Machine-learning estimates, not calculations

According to estimated r2SCAN+rVV10, Pd20Te7(01-12)/Pd3Te2(010) has an interfacial work of separation of 1.94 J m-2.
According to estimated r2SCAN+rVV10, In(001)/NdTe(100) has an interfacial work of separation of 1 J m-2.
At the estimated r2SCAN+rVV10 level, LaNi2(111)/OsP2(010) (remark: this method failed a lab check: work of separation) shows an interfacial work of separation of 2.93 J m-2.
At the estimated r2SCAN+rVV10 level, I4/mcm Co2B(110) on I41/amd Mo2N(101) shows an interfacial work of separation of 5.19 J m-2.
At the estimated r2SCAN+rVV10 level, In(110)/Hf2S(10-10) shows an interfacial work of separation of 1.85 J m-2.
At the estimated r2SCAN+rVV10 level, Au(001) on NiSi(210) (MnP structure) (remark: this method has passed no lab check, and failed one on pairs that react) shows an interfacial work of separation of 2.69 J m-2.
At the estimated r2SCAN+rVV10 level, tetragonal MoO2(001)/ZnF2(100) (remark: this method failed a lab check: work of separation) shows an interfacial work of separation of 1.21 J m-2.
At the estimated r2SCAN+rVV10 level, I41/a CaZnF4(112) on Fm-3m PbS(111) shows an interfacial work of separation of 0.27 J m-2.